# Learned estimates of DFT results for known or invented materials

[ML-DFT (r2SCAN)] lanthanum silicon oxynitride glass (Si/(La+Si) = 0.39, N/(N+O) = 0.12) (remark: a learned potential made the glass): formation energy = -3.20 eV/atom
[ML-r2SCAN with HSE06's shift] Si0.41Al0.35Ta0.24O1.945 glass (remark: a learned potential made the glass; this method failed a lab check): predicted Tauc gap = 5.16 eV
[ML-DFT (r2SCAN)] Lu3Ta12Fe6P13 in I4/mmm: bulk modulus = 187 GPa
[ML-DFT (r2SCAN)] PtSn2/ZnSe(001) stack: interface energy = 0.79 J/m²
[an ML model of the study of a defect (r2SCAN, against HSE06's band edges)] Zn3BeO4 in I-42m, Cl-on-O substitution (Cl_O) (remark: further charges may be stable): defect's formation energy in mid-gap, under the growth that favours it = 0.26 eV
[ML-r2SCAN+rVV10 with HSE06 band edges] Li-terminated γ-LiAlO2-type LiAlO2(101)/CuPd(110) interface: electron barrier = 3.12 eV
[ML-DFT-PBEsol] RhGe in P63/mmc, (10-12) surface: work function = 4.74 eV
[ML-hybrid DFT (HSE06)] NiGe2O5 in Pmma: predicted band gap = 3.03 eV